Product: Tb2Te3
ML-estimated S-wave velocity: 1.9 km·s⁻¹